Machine-learning estimates, not calculations

| Formula | System | Theory | Result |
|---|---|---|---|
| 3C-SiC | tantalum–vacancy pair moving on the silicon sublattice, 1- charge state | estimated DFT (r2SCAN) | migration barrier 4.42 eV |
| α-quartz SiO2 | complex formed by zinc on the silicon site and sulfur on the oxygen site (Zn_Si–S_O) | ML-predicted hybrid DFT (HSE06) | pair binding energy for Fermi energy at the valence band edge (positive = bound) 6.44 eV |